Predictions of a model fitted to DFT for known or invented materials (not calculations):

Calculations on the K2Ta2Tl2S11 (001) surface (space group #21) with ML-r²SCAN+rVV10 yield an E_vac − E_VBM of 4.92 eV. Calculations on the MgCd3Te4 (101) surface (space group #121) with ML-r²SCAN yield an E_vac − E_VBM of 5.67 eV. Calculations on the calcium metasilicate (100) surface (space group #14) with ML-r²SCAN yield an E_vac − E_VBM of 6.65 eV. Calculations on the LaTa3O9 (31-2) surface (space group #12) with ML-r²SCAN yield an E_vac − E_VBM of 6.61 eV.